Task: estimate the ML-r²SCAN result for monoclinic pertechnetyl fluoride [P2/c, No. 13].
Answer: Eg (r2SCAN, no SOC) 2.82 eV

Q: What does ML-r²SCAN give for triclinic NaBi₃O₂(PO₄)₂ [P1, No. 1]?
A: The Eg (r2SCAN, no SOC) is 3.81 eV.

Task: estimate the ML-r²SCAN result for trigonal LiLaSnBr₆ [P3̄1c, No. 163].
Answer: Eg (r2SCAN, no SOC) 3.03 eV

Q: What does ML-r²SCAN give for BaSrC2O6 [Pm-3m]?
A: The Eg (r2SCAN, no SOC) is 4.76 eV.

Task: estimate the ML-r²SCAN result for NaBiWO4(SO4) [I-4].
Answer: Eg (r2SCAN, no SOC) 4.15 eV

Task: estimate the ML-r²SCAN result for orthorhombic BiIF₈ [Pcca, No. 54].
Answer: Eg (r2SCAN, no SOC) 4.26 eV

Task: estimate the ML-r²SCAN result for triclinic CsCa₃BeCu₂AgBr₁₂ [P1̄, No. 2].
Answer: Eg (r2SCAN, no SOC) 2.91 eV

Task: estimate the ML-r²SCAN result for trigonal Ca₂SrSe₃ [P3̄m1, No. 164].
Answer: Eg (r2SCAN, no SOC) 2.50 eV